These calculated values have been blurred a little, so none is exact.

In this work, the binding energy (positive = bound) for Ge_Al• + Oᵢ• → (Ge_Al–Oᵢ)•• for the oxygen self-interstitial adjacent to a germanium-for-aluminum substitution in alpha-aluminium oxide (R3̄c) at the approximate r2SCAN level is -0.3 eV.
Entry for a magnesium-for-aluminum substitution adjacent to a gallium-for-aluminum substitution in sapphire (aluminium oxide) (remark: some electrons of Ga_Al–Mg_Al(-3) may be the host's own; some electrons of Ga_Al(-2) may be the host's own): approximate r2SCAN binding energy (positive = bound) for Ga_Al′′ + Mg_Al′ → (Ga_Al–Mg_Al)′′′ = about -0.7 eV.
Going by approximate HSE06, the binding energy (positive = bound) for Sn_In• + Zn_Ga× → (Sn_In–Zn_Ga)• for a zinc-on-gallium antisite defect adjacent to a tin-for-indium substitution in indium gallium zinc oxide (InGaZnO₄) (P2/m, alloy in an ordered configuration) should be -0.02 eV.
The binding energy (positive = bound) for La_Zr× + W_Hf•• → (La_Zr–W_Hf)•• that approximate PBE0 assigns to a tungsten-for-hafnium substitution adjacent to a lanthanum-for-zirconium substitution in ordered Hf₀.₅Zr₀.₅O₂ (Pc, alloy in an ordered configuration) is about 0.2 eV.
